Machine-learning estimates, not calculations

At the ML-estimated r2SCAN+rVV10 level, the CdSe(111)A [F-43m]/LiI(111) [Fm-3m] interface shows a separation work of 0.58 J m-2.
At the ML-estimated r2SCAN+rVV10 level, the Y(0001)/TaN(001) (rock salt structure) interface (remark: this method has passed no lab check, and failed one on pairs that react) shows an ideal work of separation (W_sep) of 2.73 J m-2.
At the ML-estimated r2SCAN+rVV10 level, Pm-3m SrZrO3(100) on I4/mmm Sr4As2O(001) shows a separation work of 1.34 J m-2.
At the ML-estimated r2SCAN+rVV10 level, the W(110) [Im-3m]/Th(111) [Fm-3m] interface shows a separation work of 3.82 J m-2.
At the ML-estimated r2SCAN+rVV10 level, P63/mmc Mg(0001) on Fd-3m YNi2(100) shows a separation work of 2.21 J m-2.
At the ML-estimated r2SCAN+rVV10 level, the Mo5Ge3(100) [I4/mcm]/RuIn3(001) [P42/mnm] interface (remark: this method failed a lab check: work of separation) shows a separation work of 2.29 J m-2.
At the ML-estimated r2SCAN+rVV10 level, Ia-3 Sc2O3(100) on I222 Ag2BaSnS4(001) shows a separation work of 1.13 J m-2.
At the ML-estimated r2SCAN+rVV10 level, I41md TaP(103) on P-3m1 Co2AlSi2(0001) shows a separation work of 2.32 J m-2.